| Crystal | Space group | Case | Theory | Remark | Result |
|---|---|---|---|---|---|
| Cr3Na5F14 | P2_1/c, #14 | - | ML-r2SCAN+U | - | shear modulus 27.4 GPa |
| glassy (Al2O3)0.798(Nb2O5)0.125(ZrO2)0.077 | - | - | ML-r2SCAN+rVV10 | a learned potential made the glass | density 3.64 g/cm³ |
| CoPbSiO4 | P2_1, #4 | - | ML-r2SCAN+U+rVV10 | - | shear modulus 28.1 GPa |
| HfAl3 contact on β-Ga2O3(100) | - | - | ML-r2SCAN with HSE06 band edges | this method failed a lab check | electron barrier 0.00 eV |
| C15H14N2O4 | C2/c, #15 | (001) slab | ML-r2SCAN+rVV10 | - | ionization potential 5.39 eV |
| TiAl(101) on CaWO4(001) (scheelite structure) | - | - | ML-r2SCAN+rVV10 | this method failed a lab check | work of separation 1.38 J/m² |
| TiAl3Cu2O8 | R-3m, #166 | - | ML-r²SCAN | without LO-TO splitting | highest zone-center phonon 758 cm-1 |
| Rh2YLaO6 | Pmc2_1, #26 | - | ML-HSE | - | formation energy -2.28 eV/atom |